{"formula": "BaAuGe3", "sg": "P-3m1", "xc": "ML-r2SCAN", "shear modulus [GPa]": 30.0}